Properties predicted by machine learning (not calculations):

crystal & space group & case & theory & remark & result \\
\hline
solid solution of yttrium in gold at a temperature of 850 K & - & - & ML-DFT (r2SCAN) & - & free energy of grain boundary segregation -0.4 eV \\
triclinic Y2Zr2ZnSnTe3O11 & P-1, no. 2 & - & ML-DFT (r2SCAN) & without LO-TO splitting & highest phonon wavenumber at q = 0 (without LO–TO splitting) 723 cm^-1 \\
Ag(111) (Fm-3m)/Sb2S3(101) (Pnma) stack & - & - & ML-r2SCAN+rVV10 with HSE06 band edges & this method failed a lab check & φ_Bn 0.4 eV \\
SrRuO3 & Cmcm & interstitial Ru, in the growth that favours it most & ML-r2SCAN with HSE06 band edges & further charges may be stable & formation energy with the Fermi level at midgap 5.6 eV \\
glassy aluminum yttrium silicon oxynitride (Y/(Al+Y+Si) = 0.2, Si/(Al+Y+Si) = 0.07, N/(N+O) = 0.5) & - & - & ML-r2SCAN with HSE06's shift & a learned potential made the glass; this method failed a lab check & estimated E_g (Tauc) 4.2 eV \\
Al0.6875In0.3125N–AlN heterointerface (substrate: GaN(0001)) & - & - & ML-HSE06+SOC & this method failed a lab check & band offset CBM(AlN) − CBM(In0.3125Al0.6875N) 1.6 eV \\
tetragonal Ho3Sn11B4 & P-42m, no. 111 & - & ML-DFT (r2SCAN) & 4f levels left out & estimated band-gap energy 0.0 eV \\
monoclinic Zn3Cr3Ga2Co6Au16 & Cm, no. 8 & - & ML-DFT (r2SCAN) & - & shear modulus 33 GPa \\
rhombohedral KMo6Se8 & R-3, no. 148 & - & ML-DFT (r2SCAN) & - & ω_p 1.2 eV \\
trigonal SrPt3Si2 (0001) surface & P-3, no. 147 & - & ML-DFT (PBEsol) & - & surface energy 1.2 J m-2 \\
Ca3Al2GaGe6 & P321 & - & ML-DFT (r2SCAN) & - & enthalpy of formation -0.4 eV per atom \\
amorphous Ge55Si45 oxynitride with 19% N & - & - & ML-DFT (r2SCAN) & a learned potential made the glass & ε_s 6.1 \\
tetragonal LiAlSnS4 & I-4, no. 82 & neutral S-site vacancy (VS), S-rich & ML-r2SCAN+rVV10 & - & defect formation energy 2.0 eV \\
monoclinic Pr2Am3O6 & C2/m, no. 12 & - & ML-r2SCAN+rVV10 & 4f levels left out & estimated band-gap energy 0.0 eV \\
La(111) on NbSi2(0001) (C40 structure) & - & - & ML-r2SCAN+rVV10 & this method failed a lab check & interfacial work of separation 2.9 J m-2 \\
Pd5B2(100) (C2/c)/Ba2SnO4(001) (I4/mmm) stack & - & - & ML-r2SCAN+rVV10 with HSE06 band edges & this method failed a lab check & φ_Bn 1.5 eV \\